Note: every value here is a machine-learned estimate of the named method's result; none was calculated or measured. Some random noise has been added.

Entry for the Bi(0001)-on-CoSi2(111) (fluorite structure) interface carrying B impurities at 7.4e14 cm⁻² (remark: not checked against measurements): ML-r2SCAN relaxed work of separation (impurity left on the energetically preferred surface) = about 0.7 J/m2.
The ML-r2SCAN+rVV10 data give the relaxed separation work (lower of the values for leaving the impurity on the film or on the substrate) for CuZn(110) on HfO2(111) (baddeleyite structure) with O at a dose of 2.1e14 cm^-2 between them (remark: this method failed a lab check: a work of adhesion's change between two substrates) as about 1.6 J/m².
According to ML-r2SCAN+rVV10, the interfacial work of separation (both surfaces relaxed, impurity retained by the one that binds it more strongly) for NiAl(110)/antifluorite-type Li2O(110) with 5.7 Si atoms per square nanometre between film and substrate (remark: this method failed a lab check: a work of adhesion's change between two substrates) equals 1.68 J/m2.
Question: For Cu(111) in contact with rock salt-type TiN(110) across an interface containing P at a dose of 6.3e14 cm^-2 (remark: this method has passed no lab check, and failed one on pairs that react), what is the relaxed separation work (lower of the values for leaving the impurity on the film or on the substrate) in ML-r2SCAN+rVV10? Answer: 2.5 J/m2.
